Q: What does ML-r2SCAN meta-GGA give for ScNiSi on CdS(000-1)?
A: The interfacial energy is -0.8 J/m2.

Q: What does ML-r2SCAN meta-GGA give for Y on BAs(110)?
A: The interfacial energy is -2.8 J/m2.

Task: estimate the ML-r2SCAN meta-GGA result for TiIr on ZnSe(110).
Answer: interfacial energy 0.6 J/m2

Q: What does ML-r2SCAN meta-GGA give for HfNi2Ga on GaN(10-10)?
A: The interfacial energy is 0.7 J/m2.

Q: What does ML-r2SCAN meta-GGA give for the Pd5B2/Cd2SeTe(001) contact?
A: The interfacial energy is 0.7 J/m2.

Q: What does ML-r2SCAN meta-GGA give for the SrVO3/Cd2SeTe(001) contact?
A: The interfacial energy is 0.0 J/m2.

Q: What does ML-r2SCAN meta-GGA give for the PtSi/O-terminated diamond(110) contact?
A: The interfacial energy is -1.1 J/m2.

Task: estimate the ML-r2SCAN meta-GGA result for LaRu2 on GaN(10-10).
Answer: interfacial energy 0.4 J/m2

Task: estimate the ML-r2SCAN meta-GGA result for Ho on AlGaN2(0001).
Answer: interfacial energy -2.1 J/m2

Task: estimate the ML-r2SCAN meta-GGA result for the Mo3Si/4H-SiC(0001) contact.
Answer: interfacial energy 2.2 J/m2

Q: What does ML-r2SCAN meta-GGA give for the VRh3/β-Ga2O3(100) contact?
A: The interfacial energy is 1.9 J/m2.

Task: estimate the ML-r2SCAN meta-GGA result for ErS on InAlAs2(001).
Answer: interfacial energy 0.2 J/m2